Machine-learning estimates, not calculations

Task: estimate the estimated r²SCAN+rVV10 result for SrSn(010)/MgGeP₂(101) (remark: this method failed a lab check: work of separation).
Answer: work of separation per unit area 1.2 J m⁻²

Q: What does estimated r²SCAN+rVV10 give for Imm2 Cu2SnTe3(121) on Pmn21 Te2SO7(010) (remark: this method failed a lab check: work of separation)?
A: The work of separation per unit area is 0.2 J m⁻².

Task: estimate the estimated r²SCAN+rVV10 result for Ti₆O(0001)/AlSb(100) (remark: this method failed a lab check: work of separation).
Answer: work of separation per unit area 2.8 J m⁻²

Task: estimate the estimated r²SCAN+rVV10 result for Nb₅Te₄(110)/wurtzite CuI(112̄0) (remark: this method failed a lab check: work of separation).
Answer: work of separation per unit area 0.3 J m⁻²

Task: estimate the estimated r²SCAN+rVV10 result for Na(110)/TmAu(110).
Answer: work of separation per unit area 1 J m⁻²

Q: What does estimated r²SCAN+rVV10 give for Nb₃Te(111)/MgPSe₃(0001) (remark: this method failed a lab check: work of separation)?
A: The work of separation per unit area is 2.1 J m⁻².

Task: estimate the estimated r²SCAN+rVV10 result for ThTe(111)/Co₂AlSi₂(011̄1).
Answer: work of separation per unit area 2.3 J m⁻²

Task: estimate the estimated r²SCAN+rVV10 result for a film of Co(0001) on Ta-terminated Ta₂N(101̄1) (ε-Fe2N structure) (remark: this method has passed no lab check, and failed one on pairs that react).
Answer: interface separation energy 4.6 J m⁻²

Task: estimate the estimated r²SCAN+rVV10 result for Pbcn Mo2C(010) on Pbcn W2C(111).
Answer: work of separation per unit area 5.1 J m⁻²

Q: What does estimated r²SCAN+rVV10 give for a film of Pd(111) on Li₃PO₄(010) (lithiophosphate structure) (remark: this method failed a lab check: a work of adhesion's change between two substrates)?
A: The interface separation energy is 0.7 J m⁻².

Task: estimate the estimated r²SCAN+rVV10 result for NiGe(001)/LaMg(100).
Answer: work of separation per unit area 2.9 J m⁻²

Q: What does estimated r²SCAN+rVV10 give for a film of Ni(111) on LaPO₄(010) (monazite structure) (remark: this method failed a lab check: a work of adhesion's change between two substrates)?
A: The interface separation energy is 0.8 J m⁻².